Machine-learning estimates, not calculations

We ran surrogate r²SCAN+rVV10 on Nb₅N₆(0001) [P6₃/mcm]/BN(0001) [P6₃/mmc] (remark: this method failed a lab check: work of separation) and found that its interfacial work of separation is 0.97 J/m2. We ran surrogate r²SCAN+rVV10 on Sc(0001) on LaScO3(001) (orthorhombic perovskite structure) (remark: this method failed a lab check: a work of adhesion's change between two substrates) and found that its interfacial work of separation is 2.15 J/m2. We ran surrogate r²SCAN+rVV10 on NiAl(110) [Pm-3m]/TaAs₂(20-1) [C2/m] and found that its interfacial work of separation is 2.25 J/m2. When P213 PtAl(100) on Pnnm CrB4(101) is calculated with surrogate r²SCAN+rVV10, the interfacial work of separation is 2.71 J/m2. When Ta₅N₆(10-10) [P6₃/mcm]/Ta₃Al₂C(100) [P4₁32] is calculated with surrogate r²SCAN+rVV10, the interfacial work of separation is 4.15 J/m2. When Sc₅Ge₃(10-11) [P6₃/mcm]/Ni₂Ge(101) [Pnma] is calculated with surrogate r²SCAN+rVV10, the interfacial work of separation is 2.92 J/m2. We ran surrogate r²SCAN+rVV10 on ZrTe(10-10) [P-6m2]/YScO₃(100) [Pnma] (remark: this method failed a lab check: work of separation) and found that its interfacial work of separation is 0.43 J/m2. When Y(0001) bonded to N-terminated tungsten carbide-type TaN(10−12) is calculated with surrogate r²SCAN+rVV10 (remark: this method has passed no lab check, and failed one on pairs that react), the interfacial work of separation is 3.93 J/m2. We ran surrogate r²SCAN+rVV10 on NdS(100) [Fm-3m]/TiC(100) [Fm-3m] and found that its interfacial work of separation is 1.26 J/m2. When I4/mcm Mo5Si3(100) on I4/mmm Sr4As2O(001) is calculated with surrogate r²SCAN+rVV10 (remark: this method failed a lab check: work of separation), the interfacial work of separation is 1.64 J/m2. When Ni₃C(01-12) [R-3c]/YPd₃(111) [Pm-3m] is calculated with surrogate r²SCAN+rVV10, the interfacial work of separation is 3.47 J/m2. When SrSn(010) [Cmcm]/MnIr(110) [P4/mmm] is calculated with surrogate r²SCAN+rVV10, the interfacial work of separation is 1.94 J/m2. When Ca(111) bonded to CaWO₄(001) is calculated with surrogate r²SCAN+rVV10 (remark: this method failed a lab check: a work of adhesion's change between two substrates), the interfacial work of separation is 1.27 J/m2. We ran surrogate r²SCAN+rVV10 on W(100) [Im-3m]/PdSe₂(001) [Pbca] (remark: this method failed a lab check: work of separation) and found that its interfacial work of separation is 2.84 J/m2. When NaScO₂(0001) [R-3m]/GaP(100) [F-43m] is calculated with surrogate r²SCAN+rVV10, the interfacial work of separation is 0.75 J/m2. We ran surrogate r²SCAN+rVV10 on NbO(100) [Pm-3m]/LuMg(100) [Pm-3m] and found that its interfacial work of separation is 2.63 J/m2. When P4/mmm FePt(101) on P63/mmc Zr(10-10) is calculated with surrogate r²SCAN+rVV10, the interfacial work of separation is 4.15 J/m2. We ran surrogate r²SCAN+rVV10 on ScPt₃(110) [Pm-3m]/FeP₂(001) [Pnnm] (remark: this method failed a lab check: work of separation) and found that its interfacial work of separation is 3.55 J/m2. When La₃TaO₇(100) [Cmcm]/FeS₂(100) [Pa-3] is calculated with surrogate r²SCAN+rVV10, the interfacial work of separation is 0.71 J/m2. We ran surrogate r²SCAN+rVV10 on Os(0001) bonded to MoO₂(100) (remark: this method has passed no lab check, and failed one on pairs that react) and found that its interfacial work of separation is 2.13 J/m2. When NbAs(001) [I4₁md]/Ba₂Nb₅O₉(001) [P4/mmm] is calculated with surrogate r²SCAN+rVV10, the interfacial work of separation is 2.5 J/m2. When CuAu(101) bonded to PtCoO₂(01−12) is calculated with surrogate r²SCAN+rVV10 (remark: this method has passed no lab check, and failed one on pairs that react), the interfacial work of separation is 1.91 J/m2. When Pnnm NiSb2(010) on F-43m CdTe(110) is calculated with surrogate r²SCAN+rVV10 (remark: this method failed a lab check: work of separation), the interfacial work of separation is 0.51 J/m2. We ran surrogate r²SCAN+rVV10 on P63/mmc LiO(11-20) on Fddd Sc2Se3(001) and found that its interfacial work of separation is 1.36 J/m2. We ran surrogate r²SCAN+rVV10 on TiSi₂(021) [Cmcm]/YIr₂(110) [Fd-3m] and found that its interfacial work of separation is 4.51 J/m2. We ran surrogate r²SCAN+rVV10 on Bi(01-12) [R-3m]/PdTe₂(0001) [P-3m1] and found that its interfacial work of separation is 0.58 J/m2. When TiB(101) [Pnma]/Bi(0001) [R-3m] is calculated with surrogate r²SCAN+rVV10, the interfacial work of separation is 2.23 J/m2. We ran surrogate r²SCAN+rVV10 on TaRu(101) [P4/mmm]/TaC(100) [Fm-3m] and found that its interfacial work of separation is 3.41 J/m2. When ScAl₃(110) [Pm-3m]/CaCrO₄(101) [I4₁/amd] is calculated with surrogate r²SCAN+rVV10 (remark: this method failed a lab check: work of separation), the interfacial work of separation is 2.14 J/m2. When PbSe(110) [Fm-3m]/SrS(100) [Fm-3m] is calculated with surrogate r²SCAN+rVV10, the interfacial work of separation is 0.47 J/m2. We ran surrogate r²SCAN+rVV10 on PdGa(110) [P2₁3]/RuIn₃(001) [P4₂/mnm] (remark: this method failed a lab check: work of separation) and found that its interfacial work of separation is 2.44 J/m2. When MoP(10-11) [P-6m2]/RbTmS₂(10-14) [R-3m] is calculated with surrogate r²SCAN+rVV10 (remark: this method failed a lab check: work of separation), the interfacial work of separation is 1.24 J/m2.